Properties predicted by machine learning for possibly hypothetical materials.

1. Rb3ZrF7 in P1: ML-r2SCAN and r2SCAN+rVV10 static k value 6.9
2. Sc2HfO(BO3)2 in R32: ML-r2SCAN+U and HSE06 ion-clamped dielectric constant 3.81